formula  space group  theory  modulus of elasticity in shear [GPa]
SrSb2O6  #15  ML-r²SCAN  49